Predictions of a model fitted to DFT for real and hypothetical materials (not calculations):

Calculations on a ZrHfN₂(110) slab (P4/mmm, no. 123) with ML-RPBE yield an Ead of C using RPBE of 2.99 eV.
With ML-r2SCAN, we obtain for MoO₂F₂ (Cmcm, no. 63) an effective mass of a hole (m*h) of 2.18 m_e.
Calculations on amorphous Ge58Sr42 oxynitride with 24% N with ML-r2SCAN (remark: a learned potential made the glass) yield a formation energy of -2.14 eV/atom.
With ML-r2SCAN, we obtain for NbO(PO4) (Cc) a static k value of 13.3.
Calculations on MnFe₅Ga₄ (Pmmm, no. 47) with ML-r2SCAN yield a shear modulus of 58 GPa.
With ML-r2SCAN, we obtain for YAlSe₂S (Pnma, no. 62) a clamped-ion dielectric permittivity ε(∞) of 7.37.
Calculations on single-layer SnO/ZrC(100) with ML-r²SCAN+rVV10 yield an ideal work of separation (unrelaxed) of 0.57 J/m².
Calculations on a LaH₂(110)/BaSnO₃(100) stack, coincidence cell 2 with ML-r²SCAN+rVV10 (remark: this method failed a lab check) yield a work of separation per unit area of 2.64 J/m².